Estimates, from a fitted model

ML-estimated θ_D [K]:
PtNiTa: 310
Sr2CuTe0.69W0.31O6: 398
SrGaAs: 264
Ti0.57Zr0.43B2: 1058
Zr9BaGe4: 301
PSc2: 486
cubic AlZn2CuSe4 (space group F-43m, No. 216): 270
Ta3SbO4F12: 254
La2BiS3: 247
Ta1.85Ti1.15AlC2: 515
LaCr2Rh3: 290
tetragonal ScLaGe (space group I4/mmm, No. 139): 287
GaBaAs: 236
hexagonal Ni3LuB2 (space group P6/mmm, No. 191): 477
Ce2Co2SiGe2S4: 352
TiNb2Mo0.8Re0.2: 324